Estimates, from a fitted model

Table. ML-estimated band-gap energy [eV].
Mg2AsN3 4.01
AlSeO₄F 5.75
Sn₂In₂O₇ 3.48
Nd3Sm9Mg2S20 2.25
Li₃CoB₅O₁₀ 4.12
RbY₁.₂Mg₀.₈P₂ 1.82
Rb₀.₆K₁.₄NbAgS₄ 2.54
Cd₂MgZnTe₄ 2.05
NPZn₃ 1.11
Sr₁.₆Ba₀.₄CdMoO₆ 2.78
K1.2Cs0.8Se3 1.51
rhombohedral Al₂.₃Fe₀.₇O₇P (No. 160) 3.52
Zn₁.₁₁Cu₁.₈₉InS₄ 1.66
Cu₂AgAsS₄ 1.48
Ga₅In₂SbAs₄P₂ 1.16
Rb₀.₀₄K₁.₉₆PtSe₂ 1.59
Ba6Cl22Eu3Se4Tb3 2.49
In₁.₅Ga₀.₅CuS₃.₅ 1.63
NiCI₆ 1.65
HgI₄F₆ 2.26
K3WClO4 5.14
orthorhombic Mn₃Na₂O₄ (No. 71) 2.90
Sr₀.₄Ba₁.₆CaWO₆ 3.57
Nd4InSb0.95As0.05S9 2.05
CrV₂NdO₈ 2.15
Co₂ScNOF₂ 2.28
EuNb3O9 3.06
Yb₀.₉₃Sc₀.₀₄₄₂In₀.₀₀₃₈Zn₂.₀₂₂O₃ 2.42
Tl2Re2O7 3.04
Cd3Na8Mo3Sn2O20 3.49
TmErAl₂O₆ 7.26
Cu₂ZnSn₀.₅₆Ge₀.₄₄Se₄ 1.11